Machine-learning estimates, not calculations

formula	method	work of interfacial separation [J/m^2]
film of orthorhombic CaSnO3(100) on rhombohedral BiAlO3(11-20)	ML-r2SCAN+rVV10	3.2
R32 Ni3S2(21-31) on Im-3m Cr(100)	ML-r2SCAN+rVV10	3.09